According to ML-r²SCAN, Co10P17Ti73 metallic glass (remark: a learned potential made the glass; the modulus is about 15% above a fully relaxed glass's) has a Young's modulus of 130 GPa. According to ML-r2SCAN+rVV10, amorphous Hf87Cu13 oxide (remark: a learned potential made the glass) has a Young's modulus of 144 GPa. According to ML-r²SCAN, Al12Ca36Mo52 metallic glass (remark: a learned potential made the glass; the modulus is about 15% above a fully relaxed glass's) has a Young's modulus of 49 GPa. According to ML-r2SCAN+rVV10, amorphous Al64W36 oxynitride with 8% N (remark: a learned potential made the glass) has a Young's modulus of 94 GPa. According to ML-r2SCAN+rVV10, a-Al0.74Pb0.16Ti0.1O1.47 (remark: a learned potential made the glass) has a Young's modulus of 107 GPa. At the ML-r²SCAN level, Al35Ta65 metallic glass (remark: a learned potential made the glass; the modulus is about 15% above a fully relaxed glass's) shows a Young's modulus of 161 GPa. According to ML-r2SCAN+rVV10, amorphous Ti45La31Al24 oxide (remark: a learned potential made the glass) has a Young's modulus of 105 GPa. At the ML-r2SCAN+rVV10 level, amorphous Sn25Te13Se62 (remark: a learned potential made the glass) shows a Young's modulus of 20 GPa. According to ML-r2SCAN+rVV10, a-B37H38N7P18 (mass density 1.851 g cm⁻³) (remark: a learned potential made the glass) has a Young's modulus of 88 GPa. According to ML-r2SCAN+rVV10, a-C33P36Si31 (mass density 2.035 g cm⁻³) (remark: a learned potential made the glass) has a Young's modulus of 106 GPa. According to ML-r2SCAN+rVV10, a-Fe56Si44 (mass density 2.986 g cm⁻³) (remark: a learned potential made the glass) has a Young's modulus of 264 GPa. At the ML-r2SCAN+rVV10 level, amorphous Sr72Sc28 oxide (remark: a learned potential made the glass) shows a Young's modulus of 63 GPa. At the ML-r²SCAN level, Al37B13Mo42Si8 metallic glass (remark: a learned potential made the glass; the modulus is about 15% above a fully relaxed glass's) shows a Young's modulus of 179 GPa. At the ML-r²SCAN level, a-Co17Nb5P78 (remark: a learned potential made the glass; the modulus is about 15% above a fully relaxed glass's) shows a Young's modulus of 96 GPa. According to ML-r2SCAN+rVV10, W51Zn49 metallic glass (mass density 2.598 g cm⁻³) (remark: a learned potential made the glass) has a Young's modulus of 192 GPa. At the ML-r2SCAN+rVV10 level, a-In23S14Se63 (remark: a learned potential made the glass) shows a Young's modulus of 23 GPa.